Crystal & Space group & System & Theory & Remark & Result \\
\hline
LiBaBiCl$_6$ & P312, #149 & - & ML-HSE & - & predicted electronic band gap 4.96 eV \\
Cs3CaCe2Se9 & P-3m1 & - & ML-HSE & - & predicted electronic band gap 0.00 eV \\
CsBr$_2$ & I4/mmm, #139 & Br vacancy & ML-DD-RSH-CAM & further charges may be stable & (0/+) CTL above the VBM 2.35 eV \\
LiAmTi$_2$O$_6$ & Pmc2$_1$, #26 & - & ML-HSE & - & predicted electronic band gap 2.84 eV \\
LiGaCeSiO$_6$ & P1, #1 & - & ML-r²SCAN & - & high-frequency dielectric constant ε$_∞$ 4.11 \\
Fr(H$_2$SeO$_3$)(HSeO$_3$) & P1, #1 & - & ML-r²SCAN & - & hole effective mass m$_h$* 4.4 m_0 \\
Tc3Mo on amorphous Al2O3 & - & - & ML-r²SCAN & a learned potential made the glass; this method failed a lab check & effective work function (EWF) 4.14 eV \\
Y2Cu & C2/m & - & ML-r²SCAN & - & plasma energy ħω_p 2.43 eV \\
In0.1875Ga0.8125As/AlAs0.0625P0.9375 on AlAs0.25P0.75(001) & - & - & ML-HSE06 with spin–orbit coupling & this method failed a lab check & conduction band discontinuity ΔE$_c$ (positive if higher in the second layer) -0.25 eV \\
amorphous Fe74Zr14N6Al6 & - & - & ML-r²SCAN & a learned potential made the glass; the modulus is about 15% above a fully relaxed glass's & E 128 GPa \\
SnOBrH & C2/m, #12 & - & ML-r2SCAN+rVV10, quasi-harmonic to first order & - & mean linear thermal expansion coefficient at 300 K from r2SCAN 23.4 ppm/K \\
ZnAsCrS4 & P3m1 & (0001) surface & ML-RPBE & - & adsorption energy of atomic chlorine at the GGA-RPBE level 0.79 eV \\
a-Se$_{0.54}$Sb$_{0.2}$Si$_{0.19}$As$_{0.07}$ & - & - & an ML model of a learned potential & - & density ρ 4.06 g/cm³ \\
Sr$_3$Y$_8$Co$_{12}$O$_{40}$ & I422, #97 & - & ML-r²SCAN & - & plasma energy ħω_p 1.26 eV \\
PdPtAuTe$_4$ & Imma, #74 & - & ML-r²SCAN & - & predicted electronic band gap 0.00 eV \\
BaZn$_2$ & C2/m, #12 & - & ML-r²SCAN & - & plasma energy ħω_p 3.16 eV \\
Zr$_3$SnO$_8$ & P2, #3 & - & an ML model of an optimally tuned hybrid with spin-orbit coupling & - & predicted electronic band gap 5.98 eV \\
monoclinic LaTaO$_4$(001) covered by cubic ZnS(110) & - & - & ML-r2SCAN+rVV10 with HSE06 band edges & - & valence band discontinuity ΔE$_v$ (positive if higher in the film) 1.85 eV \\
Sb dissolved in Cu at 800 K & - & - & ML-r²SCAN & - & Gibbs free energy of grain boundary segregation -0.71 eV \\
Ca$_2$P$_2$S$_6$ & P2$_1$/c, #14 & (0 1 1) face, from the bulk band edges & ML-r²SCAN & - & ionization energy 6.17 eV \\
SrB$_2$C$_2$ & P1, #1 & - & ML-r²SCAN & - & isotopically pure average lattice thermal conductivity at 300 K (r2SCAN, BTE) 29.1 W/mK \\
NaNbO$_3$/KNb$_{0.5}$Ta$_{0.5}$O$_3$ heterostructure (substrate: BaTiO$_3$(001)) & - & - & an ML model of a dielectric-dependent hybrid with spin–orbit coupling & this method failed a lab check & valence band discontinuity ΔE$_v$ (positive if higher in the first layer) 0.12 eV \\
rhombohedral Bi$_4$Te$_3$(10$\bar{1}$1) on top of trigonal CaMg$_2$Sb$_2$(0001) & - & - & ML-r2SCAN+rVV10 & this method failed a lab check & work of separation W$_{sep}$ 0.56 J/m^2 \\
CuCr$_2$TeSe$_3$ & R$\bar{3}$m, #166 & (0001) face & ML-r²SCAN & - & adsorption energy of OH calculated with the r²SCAN functional 0.15 eV \\
C13H10N4 & Cc & - & ML-r2SCAN+rVV10 & - & m$_e$* 6.3 m_0 \\
YNb$_2$O$_5$N & P1, #1 & (0 0 1) face, from the bulk band edges & ML-r²SCAN & - & ionization energy 7.04 eV \\
amorphous zirconium lanthanum oxynitride (Zr$_{0.74}$La$_{0.26}$O$_{0.784}$N$_{0.724}$) & - & - & ML-r2SCAN+rVV10 & a learned potential made the glass & E 120 GPa \\
Ti12InAs4N8 & Amm2 & - & ML-r2SCAN+D4 & - & shear modulus of elasticity 84 GPa \\
Ba$_3$Sc(BO$_3$)$_3$ & R$\bar{3}$, #148 & neutral Sc vacancy, Sc-rich conditions & ML-r²SCAN & - & E$_{form}$ 13.93 eV \\
LiNiNbO$_4$ & P4$_3$22, #95 & - & ML-r²SCAN & - & incompressibility 128 GPa \\
Sn$_4$O(PO$_4$)$_2$ & P$\bar{1}$, #2 & (0 1 1) face & ML-r²SCAN & - & ionization energy 5.87 eV \\
ScHf4NbSi4 & P4/m & (121) surface & ML-r²SCAN & - & surface energy 2.06 J/m^2 \\